Approximate values from a learned model for possibly hypothetical materials (not simulated directly)

| Crystal | Space group | Functional | Elastic tensor component C33 [GPa] |
|---|---|---|---|
| Gd3Ga8Ti3O20 | P-1 | ML-r2SCAN+U | 238 |
| Y4GaOS2 | P2/m | ML-DFT (r2SCAN) | 141 |
| Ag2TbS3 | Imm2 | ML-DFT (r2SCAN) | 100 |
| Ca7O3 | P63mc | ML-DFT (r2SCAN) | 72 |
| La2Hf2O7 | P21/c | ML-DFT (r2SCAN) | 154 |
| Sc5Mn8Zn5Pt2 | Cm | ML-DFT (r2SCAN) | 158 |
| hexagonal praseodymium hydroxide | - | ML-DFT (r2SCAN) | 147 |
| SrMg2ZnAu | I4mm | ML-DFT (r2SCAN) | 69 |
| Sc3CuIn3Sn2 | P-62m | ML-DFT (r2SCAN) | 120 |
| Ta4GaSiC2 | P-6m2 | ML-DFT (r2SCAN) | 327 |
| HfTi4Pd3Au | P4mm | ML-DFT (r2SCAN) | 208 |
| BaMgAu4Cd2 | R-3m | ML-DFT (r2SCAN) | 73 |